A fitted model's guesses for possibly hypothetical materials (not first-principles results).

| Formula | Theory | Remark | E [GPa] |
|---|---|---|---|
| non-crystalline Mg–Ti–Zr–B (35 at.% Mg, 23 at.% Ti, 20 at.% Zr and 22 at.% B) | ML-r²SCAN | a learned potential made the glass; the modulus is about 15% above a fully relaxed glass's | 79 |
| Ge–As–Se glass (19 at.% Ge, 43 at.% As and 38 at.% Se) | ML-r2SCAN+rVV10 | a learned potential made the glass | 22 |
| amorphous Bi67P23Sb10 oxide | ML-r2SCAN+rVV10 | a learned potential made the glass | 48 |
| non-crystalline Co–W (85 at.% Co and 15 at.% W) | ML-r²SCAN | a learned potential made the glass; the modulus is about 15% above a fully relaxed glass's | 177 |
| Ga–Te–Se–S glass (31 at.% Ga, 26 at.% Te, 6 at.% Se and 37 at.% S) | ML-r2SCAN+rVV10 | a learned potential made the glass | 30 |
| Si<sub>0.42</sub>B<sub>0.31</sub>Zr<sub>0.27</sub>O<sub>x</sub> glass | ML-r2SCAN+rVV10 | a learned potential made the glass | 61 |
| amorphous Si65La21Ti9Al5 oxide | ML-r2SCAN+rVV10 | a learned potential made the glass | 70 |
| In<sub>0.63</sub>Al<sub>0.32</sub>Si<sub>0.05</sub>O<sub>x</sub> glass | ML-r2SCAN+rVV10 | a learned potential made the glass | 114 |
| Si<sub>0.083</sub>C<sub>0.833</sub>N<sub>0.083</sub>:H glass (16 at.% H, ρ = 1.987 g/cm³) | ML-r2SCAN+rVV10 | a learned potential made the glass | 155 |
| La<sub>0.6</sub>Zr<sub>0.4</sub>O<sub>x</sub> glass | ML-r2SCAN+rVV10 | a learned potential made the glass | 97 |
| non-crystalline Ca–Sr–Ti (46 at.% Ca, 42 at.% Sr and 12 at.% Ti) | ML-r²SCAN | a learned potential made the glass; the modulus is about 15% above a fully relaxed glass's | 17 |
| tin indium zinc oxide glass (Sn<sub>0.7</sub>In<sub>0.23</sub>Zn<sub>0.07</sub>O<sub>1.815</sub>) | ML-r2SCAN+rVV10 | a learned potential made the glass | 123 |
| amorphous Fe34Co37Zr20B9 | ML-r²SCAN | a learned potential made the glass; the modulus is about 15% above a fully relaxed glass's | 131 |
| amorphous Ti80Hf20 oxide | ML-r2SCAN+rVV10 | a learned potential made the glass | 130 |
| Hf-Bi-La-O-N glass (cation ratio Hf:Bi:La = 87:11:2, N/(N+O) = 0.21) | ML-r2SCAN+rVV10 | a learned potential made the glass | 141 |
| Hf<sub>0.73</sub>Nb<sub>0.11</sub>Sc<sub>0.11</sub>Zr<sub>0.05</sub>O<sub>x</sub> glass | ML-r2SCAN+rVV10 | a learned potential made the glass | 142 |
| Si-B-Y-O-N glass (cation ratio Si:B:Y = 70:15:15, N/(N+O) = 0.2) | ML-r2SCAN+rVV10 | a learned potential made the glass | 88 |
| NbAlO<sub>x</sub> glass (Nb:Al = 94:6) | ML-r2SCAN+rVV10 | a learned potential made the glass | 64 |
| Hf<sub>0.72</sub>Ta<sub>0.26</sub>Zr<sub>0.02</sub>O<sub>x</sub> glass | ML-r2SCAN+rVV10 | a learned potential made the glass | 137 |
| non-crystalline Nb–Hf–Al (51 at.% Nb, 28 at.% Hf and 21 at.% Al) | ML-r²SCAN | a learned potential made the glass; the modulus is about 15% above a fully relaxed glass's | 113 |
| non-crystalline Fe–Co–Zr (47 at.% Fe, 35 at.% Co and 18 at.% Zr) | ML-r²SCAN | a learned potential made the glass; the modulus is about 15% above a fully relaxed glass's | 132 |
| amorphous S92K8 oxynitride with 20% N | ML-r2SCAN+rVV10 | a learned potential made the glass | 40 |
| non-crystalline Ag–Ge (64 at.% Ag and 36 at.% Ge) | ML-r2SCAN+rVV10 | a learned potential made the glass | 55 |
| Ca<sub>0.53</sub>Ti<sub>0.47</sub>O<sub>x</sub> glass | ML-r2SCAN+rVV10 | a learned potential made the glass | 87 |
| Al<sub>0.62</sub>Mg<sub>0.23</sub>Si<sub>0.08</sub>Zn<sub>0.07</sub>O<sub>x</sub> glass | ML-r2SCAN+rVV10 | a learned potential made the glass | 131 |
| amorphous Ba87Mg13 oxide | ML-r2SCAN+rVV10 | a learned potential made the glass | 40 |
| amorphous Al63Y27Si10 oxide | ML-r2SCAN+rVV10 | a learned potential made the glass | 124 |
| Si<sub>0.652</sub>C<sub>0.348</sub>:H glass (31 at.% H, ρ = 1.889 g/cm³) | ML-r2SCAN+rVV10 | a learned potential made the glass | 74 |
| SiNbO<sub>x</sub> glass (Si:Nb = 89:11) | ML-r2SCAN+rVV10 | a learned potential made the glass | 63 |
| Nb–Ti–N glass (65 at.% Nb, 7 at.% Ti and 28 at.% N, ρ = 2.335 g/cm³) | ML-r2SCAN+rVV10 | a learned potential made the glass | 198 |
| silicon-carbon-nitrogen glass (61 at.% Si, 20 at.% C and 19 at.% N, ρ = 3.020 g/cm³) | ML-r2SCAN+rVV10 | a learned potential made the glass | 242 |
| Si<sub>0.105</sub>C<sub>0.895</sub>:H glass (5 at.% H, ρ = 2.476 g/cm³) | ML-r2SCAN+rVV10 | a learned potential made the glass | 281 |